compound & space group & system & theory & remark & result \\
\hline
chalcopyrite ZnSnSb$_2$(100) with a trigonal NiTe$_2$(0001) overlayer & - & - & ML-r²SCAN+rVV10 & this method failed a lab check & interfacial work of separation 0.42 J/m^2 \\
SrCuRhS3 & P-31m & Cl on S's site & ML-r²SCAN with HSE06 band edges & further charges may be stable & E(1+/0) - E$_{VBM}$ 1.15 eV \\
ReO3F2 & P21/c & at 300 K & ML-r²SCAN+rVV10 & - & lattice thermal conductivity without isotope scattering 1.25 W/(m K) \\
bilayer SrAl2O4 & - & - & ML-r²SCAN+rVV10 & this method failed a lab check & work of adhesion 0.374 J/m^2 \\
glassy (In$_2$O$_3$)$_{0.515}$(WO$_3$)$_{0.258}$(GeO$_2$)$_{0.167}$(SiO$_2$)$_{0.061}$ & - & - & ML-r²SCAN+rVV10 & a learned potential made the glass & energy of formation ΔE$_f$ -1.94 eV/atom \\
Y$_2$In deposited on GaN(000$\bar{1}$) & - & - & ML-r2SCAN & - & interface energy -0.28 J/m^2 \\
tetragonal ZnMoS$_4$ & I$\bar{4}$ & - & ML-G0W0 with spin-orbit coupling & - & predicted energy gap 1.76 eV \\
tetragonal SrHf(SbO$_4$)$_2$ & I$\bar{4}$ & (121) surface, from the bulk band edges & ML-r2SCAN & - & ionization potential 7.57 eV \\
glassy Ge$_{39}$Sb$_{20}$Te$_{41}$ & - & - & an ML model of a learned potential & - & specific mass 5.59 g/cc \\
Ba15CaTe8O40 & P1 & - & ML-r2SCAN & - & shear modulus G 39.1 GPa \\
LaGaO$_3$–LaScO$_3$ heterointerface, strained to KNbO$_3$ (001) & - & - & an ML model of a dielectric-dependent hybrid+SOC & this method failed a lab check & VBO (LaGaO$_3$ relative to LaScO$_3$) -0.02 eV \\
Os$_3$Al/a-SiO$_2$ gate stack & - & - & ML-r2SCAN & a learned potential made the glass; this method failed a lab check & metal gate effective work function 4.32 eV \\
monoclinic Hf$_3$TaB$_4$MoW & C2/m & - & ML-r2SCAN & - & bulk modulus K 242 GPa \\
trigonal Na$_4$Co$_{28}$As$_{21}$P$_{10}$ & P3m1 & - & ML-r2SCAN & - & predicted energy gap 0.00 eV \\
monoclinic K$_5$Hf$_2$F$_{13}$ & C2/m & - & ML-r2SCAN & - & heat of formation -3.66 eV/atom \\
monoclinic Mo$_3$W$_2$O$_{10}$ & P2/c & - & ML-r²SCAN0 & - & predicted energy gap 2.57 eV \\
Co2InAlO6 & C2 & - & ML-r²SCAN+U & - & bulk modulus K 200 GPa \\
hexagonal Ge$_2$Tc$_3$O$_8$ & P6$_3$mc & - & ML-r²SCAN+U & - & bulk modulus K 114 GPa \\
tetragonal Ag$_2$BiBSe$_4$ & I$\bar{4}$ & Sc$_\text{Bi}$, at the allowed chemical potentials that minimize its formation energy & ML-r²SCAN with HSE06 band edges & further charges may be stable & E$_{form}$ (E$_F$ at midgap) 0.39 eV \\
monoclinic C$_9$H$_{16}$N$_2$O$_7$S & P2$_1$ & - & ML-r2SCAN & - & static dielectric constant κ 4.08 \\
R-3c LaAlO3(10-11) on F-43m GaP(110) & - & - & ML-r²SCAN+rVV10 & this method failed a lab check & interfacial work of separation 1.35 J/m^2 \\
tetragonal Sn(100)/cubic In$_2$O$_3$(110) interface & - & - & ML-r²SCAN+rVV10 with HSE06 band edges & this method failed a lab check & electron barrier height -0.31 eV \\
tetragonal CuAl$_2$PS$_2$ & I$\bar{4}$m2 & N$_\text{S}$ & ML-r²SCAN with HSE06 band edges & further charges may be stable & E(0/1-) - E$_{VBM}$ 0.87 eV \\
tetragonal elemental tin & I4$_1$/amd & Nb at infinite dilution & ML-r2SCAN & - & solution energy relative to the elemental solute 1.62 eV \\